Machine-learning estimates, not calculations

| Compound | Functional | Remark | Work of separation [J m-2] |
|---|---|---|---|
| La(111)/BaWO4(001) | surrogate r²SCAN+rVV10 | this method failed a lab check: a work of adhesion's change between two substrates | 0.9 |
| film of hexagonal Co(0001) on cubic PdAs2(110) | surrogate r²SCAN+rVV10 | - | 2.4 |
| film of rhombohedral NaHF2(01-12) on trigonal CdAs2O6(10-12) | surrogate r²SCAN+rVV10 | - | 0.8 |
| film of monoclinic Ni3Sn4(20-1) on tetragonal TbPO4(100) | surrogate r²SCAN+rVV10 | this method failed a lab check: work of separation | 0.5 |
| film of cubic NbRuSb(110) on cubic MgO(100) | surrogate r²SCAN+rVV10 | - | 0.8 |
| film of rhombohedral HgIn(10-14) on cubic LaMg3(100) | surrogate r²SCAN+rVV10 | - | 2 |
| film of cubic YbIn(111) on cubic CdTe(100) | surrogate r²SCAN+rVV10 | this method failed a lab check: work of separation | 1.2 |
| film of hexagonal Zr5Ge3(10-10) on orthorhombic ZrGeTe4(010) | surrogate r²SCAN+rVV10 | this method failed a lab check: work of separation | 1.8 |